Estimates from a network trained on simulations.

We ran ML-r²SCAN on In3CuDy2 [No. 8] and found that its plasma frequency is 3.44 eV.

When Ir<sub>6</sub>MnSc<sub>5</sub> [P3<sub>1</sub>21] is calculated with ML-r²SCAN, the plasma frequency is 3.60 eV.

We ran ML-r²SCAN on HfLa<sub>2</sub>Pt<sub>2</sub>Zr [Ibam] and found that its plasma frequency is 3.38 eV.

We ran ML-r²SCAN on Ga<sub>5</sub>InLa<sub>6</sub>Pt<sub>5</sub> [R3] and found that its plasma frequency is 2.21 eV.

We ran ML-r2SCAN, from the Fermi surface on NO<sub>10</sub>Re<sub>3</sub>Sr<sub>4</sub> [P-3] and found that its directionally averaged Drude plasma energy is 2.26 eV.

We ran ML-r²SCAN on AlZn<sub>3</sub> [P4/mmm] and found that its plasma frequency is 9.91 eV.

When RuSnSr [P4/nmm] is calculated with ML-r²SCAN, the plasma frequency is 1.48 eV.

When Hf4Mn3Pd [Pmmm] is calculated with ML-r²SCAN, the plasma frequency is 3.79 eV.